# Values estimated by a neural network for known or invented materials (not simulated directly)

amorphous La-Mg-O (cation ratio La:Mg = 53:47) | ML-r2SCAN+rVV10 (remark: a learned potential made the glass) | formation energy -3.29 eV/atom
amorphous (Hf0.75Zr0.14Ti0.11)O2 | ML-r2SCAN+rVV10 (remark: a learned potential made the glass) | formation energy -3.68 eV/atom
amorphous Sb29Ge20Te28Se23 | ML-r2SCAN+rVV10 (remark: a learned potential made the glass) | formation energy -0.03 eV/atom
amorphous Si-B-Al-O (cation ratio Si:B:Al = 53:24:23) | ML-r2SCAN+rVV10 (remark: a learned potential made the glass) | formation energy -2.89 eV/atom
amorphous Si17Sb10Se58Te15 | ML-r2SCAN+rVV10 (remark: a learned potential made the glass) | formation energy -0.22 eV/atom
amorphous titanium-aluminum-silicon (35 at.% Ti, 21 at.% Al and 44 at.% Si) | ML-DFT-r2SCAN (remark: a learned potential made the glass) | formation energy -0.36 eV/atom
amorphous Hf-Al-Zr-O (cation ratio Hf:Al:Zr = 45:39:16) | ML-r2SCAN+rVV10 (remark: a learned potential made the glass) | formation energy -3.54 eV/atom
amorphous Hf80Se20 oxide | ML-r2SCAN+rVV10 (remark: a learned potential made the glass) | formation energy -3.25 eV/atom